| compound | symmetry | system | theory | remark | result |
|---|---|---|---|---|---|
| orthorhombic InGa3N4 | Pmn2_1 | - | ML-r2SCAN | - | predicted electronic band gap 1.55 eV |
| hexagonal Sn4PrLa3O14 | P6_3 | - | ML-r2SCAN | - | hole effective mass mp* 4.1 m0 |
| rhombohedral Ta4Mg3ZnO14 | R-3m | point defect v_O^×, O-rich growth conditions | ML-HSE06 | - | defect formation energy 5.38 eV |
| tetragonal AuCu(101) surface | P4/mmm | - | an ML model of the study of adsorption in HSE06+D4 (starting from r2SCAN's structures) | - | S adsorption energy (HSE06+D4) -0.78 eV |
| cubic Ag5CrF10 | I2_13 | - | ML-r2SCAN+U | - | predicted electronic band gap 0.00 eV |
| tetragonal Pd5SbP | P4/mmm | - | ML-r2SCAN | - | free-carrier plasma frequency 4.66 eV |
| In0.1875Ga0.8125As0.5625P0.4375/CdS heterojunction on ZnSe(001) | - | - | ML-HSE06 with spin–orbit coupling | this method failed a lab check | VBO (In0.1875Ga0.8125As0.5625P0.4375 − CdS) 1.17 eV |
| crystalline Hf3YN4 deposited on a-HfSiO4 | - | - | ML-r2SCAN | a learned potential made the glass | work of separation W_sep without relaxation 1.26 J m⁻² |
| tetragonal Mg2Na2CsH7 | I4/mmm | - | ML-r2SCAN+rVV10 | - | formation energy per atom -0.32 eV per atom |
| tetragonal MgLa2Sb2 | I4/mmm | - | ML-r2SCAN | - | bulk elastic modulus 54 GPa |
| orthorhombic In6Cr4Y15Ge5(100) surface | Amm2 | - | ML-RPBE | - | RPBE ΔE_ads(*O) -2.83 eV |
| Ba6Ti7Ta9O42 | Pnma | - | ML-r2SCAN | - | bulk elastic modulus 141 GPa |
| crystalline TiZrC2 on amorphous ZrO2 with 4.5 O/nm² between them | - | - | ML-r2SCAN | a learned potential made the glass | work of separation W_sep without relaxation 4.19 J m⁻² |
| orthorhombic HgMgSe2(102) surface | Pmc2_1 | from the bulk band edges | ML-r2SCAN+rVV10 | - | E_vac − E_VBM 6.02 eV |
| cubic AuZn(111)/orthorhombic SrZrO3(001) contact | - | - | ML-r2SCAN+rVV10 with HSE06 band edges | this method failed a lab check | n-type Schottky barrier height 1.59 eV |
| CaLaAl | P63/mmc | - | ML-r2SCAN | - | free-carrier plasma frequency 1.00 eV |